Learned estimates of DFT results for real and hypothetical materials:

We ran ML-r²SCAN+rVV10 on YPdAg (Cmcm, #63) and found that its Poisson ratio is 0.36.

We ran ML-r²SCAN+rVV10 on Ba4Ni5GeBi3N2 (P4/mmm, #123) and found that its largest atomic moment is 0.28 μB.

We ran ML-r2SCAN on Ac6AuSe3S2 (C2/m, #12) and found that its colour CIELAB (L*) is 59.

We ran ML-r²SCAN+rVV10 with HSE06 band edges on a TaP(101) contact on trigonal SiO2(10-10) (remark: this method failed a lab check) and found that its hole barrier is 4.5 eV.

We ran ML-r2SCAN on Ca2Y2Mg (C2/m, #12) and found that its interband ε2 (2 eV) is 11.

We ran ML-r²SCAN+rVV10 on ordered GaSb0.75As0.25 (P-43m, #215) and found that its vibrational free energy (1000 K) is -426 meV/atom.

We ran ML-r²SCAN shifted to the HSE06 gap on LiPuRhO4(SO4) (I-4) and found that its refractive index at 589 nm (across c) is 3.0.

When GaBO3 (Pnma, #62) (calculated at 300 K) is calculated with ML-r²SCAN+U, the heat capacity weighted anharmonic linewidth percent of frequency is 1.4.